# Neural-network predictions

ML-r²SCAN, quasi-harmonic to first order run on Gd₂Po₄O₁₁ (space group C2/c) finished: αV/3 at 300 K (r2SCAN) = 9.6 ×10⁻⁶ K⁻¹
ML-r²SCAN+D3 run on amorphous As20Ge80 (remark: a learned potential made the glass) finished: energy of formation = -0.09 eV atom⁻¹
ML-DFT-HSE06 run on magnesium zinc iodide MgZnI₂ (space group P4̄m2), I_Zn (remark: further charges may be stable) finished: (0/+) thermodynamic transition level above the valence band edge = 0.78 eV
ML-DFT-PBEsol run on intermetallic YPd₄Pt (space group C2/m) finished: bulk modulus K = 171 GPa